Values estimated by a neural network for possibly hypothetical materials (not simulated directly):

We ran ML-r²SCAN on a learned potential's paths on Baᵢ migration in Au₃Ag₂Ba (space group Cmcm) (path: the easiest) and found that its activation energy for migration is 0.7 eV.